film of ScPt(111) [Pm-3m] on CdSe(10-10) [P63mc]
functional: ML-r2SCAN+rVV10 with HSE06 band edges
remark: this method failed a lab check
hole barrier: 1.5 eV

film of MgAg(100) [Pm-3m] on 4H SiC(11-20)
functional: ML-r2SCAN+rVV10 with HSE06 band edges
remark: this method failed a lab check
hole barrier: 1.4 eV

film of ScS(100) [Fm-3m] on RbNdS2(10-14) [R-3m]
functional: ML-r2SCAN+rVV10 with HSE06 band edges
remark: this method failed a lab check; 4f levels left out
hole barrier: 2.8 eV

film of WC(11-20) [P-6m2] on TlSe(211) [I4/mcm]
functional: ML-r2SCAN+rVV10 with HSE06 band edges
remark: this method failed a lab check
hole barrier: 0.3 eV

Fm-3m Rh(111) on Pm-3m CsCl(110)
functional: ML-r2SCAN+rVV10 with HSE06 band edges
remark: this method failed a lab check
hole barrier: 3.6 eV

film of V5Si3(100) [I4/mcm] on LaAlO3(10-14) [R-3c]
functional: ML-r2SCAN+rVV10 with HSE06 band edges
remark: this method failed a lab check
hole barrier: 4.2 eV

film of PdCoO2(01-12) [R-3m] on BeS(110) [F-43m]
functional: ML-r2SCAN+rVV10 with HSE06 band edges
remark: this method failed a lab check
hole barrier: 2.0 eV

film of ScSe(100) [Fm-3m] on TlInSe2(100) [I4/mcm], fit 4
functional: ML-r2SCAN+rVV10 with HSE06 band edges
remark: this method failed a lab check
hole barrier: 1.3 eV

film of ZrNi3(0001) [P63/mmc] on InS(010) [Pnnm]
functional: ML-r2SCAN+rVV10 with HSE06 band edges
remark: this method failed a lab check
hole barrier: 1.2 eV

film of ErAs(100) [Fm-3m] on BN(0001) [P63/mmc], fit 2
functional: ML-r2SCAN+rVV10 with HSE06 band edges
remark: this method failed a lab check; 4f levels left out
hole barrier: 3.0 eV

film of Co2B(101) [I4/mcm] on MoS2(0001) [R3m]
functional: ML-r2SCAN+rVV10 with HSE06 band edges
remark: this method failed a lab check
hole barrier: 0.8 eV

film of Fe3Al2Si4(010) [Cmcm] on Ba3As2O8(0001) [R-3m]
functional: ML-r2SCAN+rVV10 with HSE06 band edges
remark: this method failed a lab check
hole barrier: 5.4 eV